Estimates for ideal, clean interfaces

Within ML-predicted r2SCAN+rVV10, Nb₃B₂(100) [P4/mbm] on FeAl₆(001) [Cmcm] is found to have a W_sep of 3.74 J/m².
Within ML-predicted r2SCAN+rVV10, Co₃O₄(110) [Fd-3m] on PbTiO₃(110) [Pm-3m] is found to have a W_sep of 2.5 J/m².
Within ML-predicted r2SCAN+rVV10, BaAgP(10-12) [P6₃/mmc] on As₂SO₆(001) [P2₁2₁2] is found to have a W_sep of 0.76 J/m².
Within ML-predicted r2SCAN+rVV10, P-3m1 Ta2C(0001) on Pm-3m LiTl(111) is found to have a W_sep of 2.5 J/m².